Surrogate-model predictions

Calculations on Au migration by the interstitial mechanism in LaAlO3 in R-3c (rhombohedral, charge +1) with ML-r2SCAN yield a migration barrier of 1.11 eV.

Calculations on the Cd–vacancy pair moving on the C sublattice in 4H-silicon carbide (q=0) with ML-estimated r2SCAN yield a migration barrier of 5 eV.

With estimated r2SCAN, we obtain for B migration by the interstitial mechanism in AlN in P63mc (wurtzite, charge +1) a migration barrier of 1.15 eV.

Calculations on Al migration by the interstitial mechanism in InP in F-43m (zinc-blende, charge +1) with ML-r2SCAN yield a migration barrier of 1.25 eV.

With ML-estimated r2SCAN, we obtain for diffusion of interstitial Nb in bulk 2H-tungsten diselenide (q=+3) a migration barrier of 1.56 eV.

With surrogate r2SCAN, we obtain for diffusion of interstitial As in hexagonal lanthanum oxide (q=+1) a migration barrier of 0.97 eV.

With ML-predicted r2SCAN, we obtain for the Sb–vacancy pair moving on the Ta sublattice in WC-type tantalum nitride a migration barrier of 3.57 eV.

Calculations on the Sr–vacancy pair moving on the Ga sublattice in wurtzite gallium nitride (q=-4) with ML-estimated HSE06 yield a migration barrier of 2.61 eV.

Calculations on diffusion of interstitial Te in rock-salt magnesium oxide (q=+2) with ML-r2SCAN yield a migration barrier of 1.53 eV.

With ML-predicted r2SCAN, we obtain for diffusion of interstitial Si in zinc-blende boron arsenide (q=+4) a migration barrier of 2.5 eV.

With ML-r2SCAN, we obtain for Cu migration by the interstitial mechanism in YF3 in Pnma (orthorhombic, charge +1) a migration barrier of 0.91 eV.

With estimated r2SCAN, we obtain for Cd migration by the vacancy mechanism in Y2O3 in Ia-3 (bixbyite, on Y's site, paired with a vacancy of Y, charge -4) a migration barrier of 2.35 eV.

Calculations on diffusion of interstitial Sr in bixbyite scandium oxide (q=+2) with surrogate r2SCAN yield a migration barrier of 2.1 eV.

With ML-predicted r2SCAN, we obtain for Ru migration by the interstitial mechanism in ZnSe in F-43m (zinc-blende, charge +2) a migration barrier of 1.08 eV.

With estimated HSE06, we obtain for diffusion of interstitial La in zinc-blende boron nitride (q=+3) a migration barrier of 3.5 eV.

With ML-predicted r2SCAN, we obtain for the C–vacancy pair moving on the Au sublattice in fcc gold a migration barrier of 0.26 eV.

Calculations on diffusion of interstitial W in monoclinic zirconia (q=+4) with ML-predicted r2SCAN yield a migration barrier of 2.51 eV.

With ML-predicted HSE06, we obtain for Ge migration by the vacancy mechanism in SnO2 in P42/mnm (rutile, on Sn's site, paired with a vacancy of Sn, charge -4) a migration barrier of 2.34 eV.

With ML-HSE06, we obtain for diffusion of interstitial Sn in diamond-cubic silicon (q=+1) a migration barrier of 1.06 eV.

Calculations on diffusion of interstitial Au in zircon-type hafnium silicate (q=0) with ML-estimated r2SCAN yield a migration barrier of 0.25 eV.

Calculations on diffusion of interstitial vanadium in wurtzite zinc oxide (q=+4) with ML-estimated r2SCAN yield a migration barrier of 1.35 eV.

Calculations on the Ta–vacancy pair moving on the Zn sublattice in zinc-blende ZnTe (q=+1) with ML-r2SCAN yield a migration barrier of 1.6 eV.

With surrogate r2SCAN, we obtain for Sc migration by the vacancy mechanism in NiSi2 in Fm-3m (fluorite-type, on Ni's site, paired with a vacancy of Ni) a migration barrier of 3.3 eV.

Calculations on diffusion of interstitial As in rhombohedral yttrium oxyfluoride (q=+1) with ML-predicted r2SCAN yield a migration barrier of 1.43 eV.

Calculations on the Pd–vacancy pair moving on the N sublattice in rock-salt titanium nitride with estimated r2SCAN yield a migration barrier of 4.13 eV.

With ML-HSE06, we obtain for diffusion of interstitial W in monoclinic hafnium oxide (q=+3) a migration barrier of 2.98 eV.

With estimated r2SCAN, we obtain for the Na–vacancy pair moving on the Ta sublattice in rock-salt tantalum carbide a migration barrier of 4.42 eV.

Calculations on diffusion of interstitial Pd in zinc-blende cadmium telluride (q=0) with ML-HSE06 yield a migration barrier of 0.41 eV.

With ML-estimated r2SCAN, we obtain for diffusion of interstitial Ge in garnet YAG (q=0) a migration barrier of 0.58 eV.

Calculations on diffusion of interstitial Pd in cuprite cuprous oxide (q=0) with estimated r2SCAN yield a migration barrier of 0.64 eV.

With ML-predicted HSE06, we obtain for diffusion of interstitial N in rutile germanium dioxide (q=0) a migration barrier of 1.3 eV.

With ML-predicted r2SCAN, we obtain for diffusion of interstitial Ni in bixbyite indium oxide (q=+1) a migration barrier of 0.66 eV.